Neural-network predictions for real and hypothetical materials:

Q: What does ML-r2SCAN give for Sr3Al10TiO20 in C2/m, #12 (remark: without LO-TO splitting)?
A: The ω_max(Γ) is 958 cm^-1.

Q: What does ML-r2SCAN with HSE06's shift give for As-Ge-Sb glass (22 at.% Ge and 13 at.% Sb, balance As) (remark: a learned potential made the glass; this method failed a lab check)?
A: The predicted Tauc-plot optical bandgap is 0.61 eV.

Task: estimate the ML-r2SCAN+rVV10 with HSE06 band edges result for F-43m CdTe(110) on R-3m NaLuS2(0001), fit 2.
Answer: valence band step from NaLuS2 to CdTe -0.96 eV

Q: What does ML-r2SCAN and HSE06 give for MgCrO2(O2) in Cm, #8?
A: The ε_s is 6.6.

Q: What does an ML model of a dielectric-dependent hybrid + spin-orbit coupling give for the β-Al1.25In0.25Ga0.5O3/β-Al0.5In0.25Ga1.25O3 interface, coherently strained to (010)-oriented β-In0.25Ga1.75O3 (remark: this method failed a lab check)?
A: The valence band step from β-Al0.5In0.25Ga1.25O3 to β-Al1.25In0.25Ga0.5O3 is -0.23 eV.

Q: What does ML-r2SCAN+rVV10 give for MoSSe monolayer (S side down) on a Ni(100) electrode?
A: The rigid work of separation is 1.79 J m⁻².

Q: What does ML-r2SCAN give for the (013) Hf12SnSb3 surface in Pmmm, #47?
A: The workfunction is 3.75 eV.

Task: estimate the ML-r2SCAN result for Bi in Ru at 600 K.
Answer: free energy change per solute atom on segregation from the bulk to grain boundaries -1.05 eV